In0.8125Al0.1875As0.5P0.5/GaSb0.1875As0.8125 (substrate: GaAs0.4375Sb0.5625(001)) by ML-HSE06 with spin–orbit coupling (remark: this method failed a lab check) -> valence-band offset (In0.8125Al0.1875As0.5P0.5 minus GaAs0.8125Sb0.1875) -0.57 eV
GaSb/In0.25Ga0.75As0.875Sb0.125 (substrate: GaAs0.5Sb0.5(001)) by ML-HSE06 with spin–orbit coupling (remark: this method failed a lab check) -> valence-band offset (GaSb minus In0.25Ga0.75As0.875Sb0.125) 0.66 eV
In0.4375Ga0.5625As/In0.0625Al0.9375As on InP(001) by ML-HSE06 with spin–orbit coupling (remark: this method failed a lab check) -> valence-band offset (In0.4375Ga0.5625As minus In0.0625Al0.9375As) 0.38 eV
ZnTe/In0.5625Al0.4375Sb on InAs(110) by ML-HSE06 with spin–orbit coupling (remark: this method failed a lab check) -> valence-band offset (ZnTe minus In0.5625Al0.4375Sb) -0.85 eV
AlSb0.625As0.375/In0.5Al0.375Ga0.125As (substrate: InP(001)) by ML-HSE06 with spin–orbit coupling (remark: this method failed a lab check) -> valence-band offset (AlAs0.375Sb0.625 minus In0.5Al0.375Ga0.125As) 0.34 eV
GaP/Ga0.0625Al0.9375As (substrate: GaP(001)) by ML-HSE06 with spin–orbit coupling (remark: this method failed a lab check) -> valence-band offset (GaP minus Al0.9375Ga0.0625As) -0.15 eV
In0.75Ga0.25As/In0.8125Al0.1875As on GaSb(001) by ML-HSE06 with spin–orbit coupling (remark: this method failed a lab check) -> valence-band offset (In0.75Ga0.25As minus In0.8125Al0.1875As) 0.12 eV
Ga0.9375Al0.0625P/In0.0625Al0.25Ga0.6875As (substrate: GaAs(001)) by ML-HSE06 with spin–orbit coupling (remark: this method failed a lab check) -> valence-band offset (Al0.0625Ga0.9375P minus In0.0625Al0.25Ga0.6875As) -0.21 eV
In0.25Ga0.75As0.1875Sb0.8125/AlSb0.25As0.75 (substrate: GaSb(001)) by ML-HSE06 with spin–orbit coupling (remark: this method failed a lab check) -> valence-band offset (In0.25Ga0.75As0.1875Sb0.8125 minus AlAs0.75Sb0.25) 0.58 eV
GaSb/Al0.5In0.5As (substrate: InAs(001)) by ML-HSE06 with spin–orbit coupling (remark: this method failed a lab check) -> valence-band offset (GaSb minus In0.5Al0.5As) 0.74 eV
Al0.75Ga0.25As0.8125P0.1875/Ga0.5625In0.4375P (substrate: AlAs(001)) by ML-HSE06 with spin–orbit coupling (remark: this method failed a lab check) -> valence-band offset (Al0.75Ga0.25As0.8125P0.1875 minus In0.4375Ga0.5625P) -0.02 eV
Ga0.75Al0.25As/GaP0.875As0.125 (substrate: GaAs(001)) by ML-HSE06 with spin–orbit coupling (remark: this method failed a lab check) -> valence-band offset (Al0.25Ga0.75As minus GaAs0.125P0.875) 0.09 eV
CdO/Zn0.75Mg0.25O (substrate: Cd0.125Zn0.875O(0001)) by ML-HSE06 with spin–orbit coupling (remark: this method failed a lab check) -> valence-band offset (CdO minus Mg0.25Zn0.75O) 0.51 eV
Al0.75Ga0.25Sb/GaSb on In0.375Al0.625As(001) by ML-HSE06 with spin–orbit coupling (remark: this method failed a lab check) -> valence-band offset (Al0.75Ga0.25Sb minus GaSb) -0.34 eV
Ga0.375In0.625P/Ga0.75Al0.25P (substrate: GaAs(001)) by ML-HSE06 with spin–orbit coupling (remark: this method failed a lab check) -> valence-band offset (In0.625Ga0.375P minus Al0.25Ga0.75P) 0.01 eV
Al0.25In0.75P/GaAs (substrate: InP(001)) by ML-HSE06 with spin–orbit coupling (remark: this method failed a lab check) -> valence-band offset (In0.75Al0.25P minus GaAs) -0.66 eV
AlSb/In0.5Al0.1875Ga0.3125As (substrate: GaSb(001)) by ML-HSE06 with spin–orbit coupling (remark: this method failed a lab check) -> valence-band offset (AlSb minus In0.5Al0.1875Ga0.3125As) 0.13 eV
In0.375Al0.625As0.4375Sb0.5625/Al0.25Ga0.75As0.3125Sb0.6875 on InP(001) by ML-HSE06 with spin–orbit coupling (remark: this method failed a lab check) -> valence-band offset (In0.375Al0.625As0.4375Sb0.5625 minus Al0.25Ga0.75As0.3125Sb0.6875) -0.16 eV
In0.5Ga0.5As/MgSe0.875Te0.125 on GaAs(001) by ML-HSE06 with spin–orbit coupling (remark: this method failed a lab check) -> valence-band offset (In0.5Ga0.5As minus MgSe0.875Te0.125) 1.36 eV
Cd0.0625Mg0.9375Se0.9375Te0.0625/InP0.5As0.5 (substrate: InP(001)) by ML-HSE06 with spin–orbit coupling (remark: this method failed a lab check) -> valence-band offset (Cd0.0625Mg0.9375Se0.9375Te0.0625 minus InAs0.5P0.5) -1.27 eV
Ga0.5In0.5P/MgS (substrate: In0.25Ga0.75P(001)) by ML-HSE06 with spin–orbit coupling (remark: this method failed a lab check) -> valence-band offset (In0.5Ga0.5P minus MgS) 2.09 eV
CdS/In0.875Ga0.125As on GaSb(001) by ML-HSE06 with spin–orbit coupling (remark: this method failed a lab check) -> valence-band offset (CdS minus In0.875Ga0.125As) -1.20 eV
Ga0.625In0.375As/Ga0.0625Al0.9375Sb (substrate: In0.125Al0.875As(001)) by ML-HSE06 with spin–orbit coupling (remark: this method failed a lab check) -> valence-band offset (In0.375Ga0.625As minus Al0.9375Ga0.0625Sb) -0.58 eV
In0.5625Ga0.4375As0.3125P0.6875/Ga0.5625In0.4375As (substrate: Ge(110)) by ML-HSE06 with spin–orbit coupling (remark: this method failed a lab check) -> valence-band offset (In0.5625Ga0.4375As0.3125P0.6875 minus In0.4375Ga0.5625As) -0.38 eV
Mg0.5625Cd0.4375Se/In0.0625Al0.25Ga0.6875As0.1875Sb0.8125 (substrate: GaSb(001)) by ML-HSE06 with spin–orbit coupling (remark: this method failed a lab check) -> valence-band offset (Cd0.4375Mg0.5625Se minus In0.0625Al0.25Ga0.6875As0.1875Sb0.8125) -1.77 eV
Ge0.96875Sn0.03125/Si0.6875Ge0.1875Sn0.125 on Si(001) by ML-HSE06 with spin–orbit coupling (remark: this method failed a lab check) -> valence-band offset (Ge0.96875Sn0.03125 minus Si0.6875Ge0.1875Sn0.125) 0.48 eV
Ga0.3125Al0.6875P/GaSb0.5P0.5 (substrate: In0.25Ga0.75As(001)) by ML-HSE06 with spin–orbit coupling (remark: this method failed a lab check) -> valence-band offset (Al0.6875Ga0.3125P minus GaP0.5Sb0.5) -0.86 eV
In0.9375Ga0.0625As0.9375Sb0.0625/GaAs (substrate: Ge(110)) by ML-HSE06 with spin–orbit coupling (remark: this method failed a lab check) -> valence-band offset (In0.9375Ga0.0625As0.9375Sb0.0625 minus GaAs) 0.52 eV
Ga0.5625In0.4375As/GaSb0.5As0.5 (substrate: Si0.75Ge0.25(001)) by ML-HSE06 with spin–orbit coupling (remark: this method failed a lab check) -> valence-band offset (In0.4375Ga0.5625As minus GaAs0.5Sb0.5) -0.48 eV
Al0.625In0.375P/Ge (substrate: GaAs(001)) by ML-HSE06 with spin–orbit coupling (remark: this method failed a lab check) -> valence-band offset (In0.375Al0.625P minus Ge) -1.38 eV
In0.625Ga0.375Sb/Hg0.375Cd0.625Te on CdTe(001) by ML-HSE06 with spin–orbit coupling (remark: this method failed a lab check) -> valence-band offset (In0.625Ga0.375Sb minus Hg0.375Cd0.625Te) 0.46 eV
In0.125Ga0.875As0.25P0.75/AlP0.875As0.125 (substrate: InP(001)) by ML-HSE06 with spin–orbit coupling (remark: this method failed a lab check) -> valence-band offset (In0.125Ga0.875As0.25P0.75 minus AlAs0.125P0.875) 0.54 eV